Surrogate-model predictions

monoclinic HfO2, substitutional Nb on the Hf site complexed with substitutional C on the Hf site
functional: ML-predicted HSE06
complex binding energy ((C_Hf–Nb_Hf)^{-2} from C_Hf^{-2} + Nb_Hf^{0}, energy cost of separating the pair): 0.5 eV

α-Al2O3, substitutional Sn on the Al site complexed with substitutional Lu on the Al site
functional: ML-predicted HSE06
complex binding energy (Fermi level at the conduction band minimum, energy cost of separating the pair): 0.46 eV

wurtzite GaN, substitutional Sr on the Ga site complexed with substitutional Be on the Ga site
functional: ML-predicted HSE06
complex binding energy ((Be_Ga–Sr_Ga)^{+1} from Be_Ga^{0} + Sr_Ga^{+1}, energy cost of separating the pair): 1.4 eV

wurtzite AlN, interstitial N complexed with substitutional Mg on the Al site
functional: ML-estimated HSE06
complex binding energy ((Mg_Al–N_i)^{+2} from Mg_Al^{0} + N_i^{+2}, energy cost of separating the pair): 1.78 eV

baddeleyite (ZrO2), substitutional Nb on the Zr site complexed with substitutional Li on the Zr site
functional: surrogate HSE06
complex binding energy ((Li_Zr–Nb_Zr)^{0} from Li_Zr^{-1} + Nb_Zr^{+1}, energy cost of separating the pair): 0.41 eV

3C-SiC (No. 216), N interstitial defect complexed with a Cu interstitial defect
functional: ML-HSE06
complex binding energy ((Cu_i–N_i)^{+2} from Cu_i^{+1} + N_i^{+1}, energy cost of separating the pair): 0.2 eV

alpha-quartz SiO2 (No. 154), substitutional S on the O site complexed with substitutional Hf on the Si site
functional: surrogate HSE06
complex binding energy ((Hf_Si–S_O)^{+1} from Hf_Si^{0} + S_O^{+1}, energy cost of separating the pair): 0.68 eV

diamond cubic Si (Fd-3m), interstitial Co next to interstitial O
functional: ML-HSE06
complex binding energy (neutral pair from neutral constituents, energy cost of separating the pair): 0.39 eV

h-BN (No. 194), vanadium interstitial defect complexed with substitutional Zr on the B site
functional: ML-predicted HSE06
complex binding energy ((Zr_B–vanadium_i)^{+3} from Zr_B^{+1} + vanadium_i^{+2}, energy cost of separating the pair): -0.84 eV